# Approximate values from a learned model for possibly hypothetical materials (not calculations)

formula & space group & functional & remark & result \\
\hline
interface between Cu₂Sb and 6H-SiC(0001̄) & - & ML-r2SCAN with HSE06 band edges & this method failed a lab check & n-SBH 1.65 eV \\
PdTe on GaN(0001) & - & ML-r2SCAN with HSE06 band edges & this method failed a lab check & n-SBH 0.58 eV \\
MoNb (111) surface & Fd3̄m, #227 & ML-DFT (r2SCAN) & - & work function Φ 3.65 eV \\
AgTlAlF6 & Cc & ML-DFT (r2SCAN) & - & electronic part of the relative permittivity (ε_el) 3.13 \\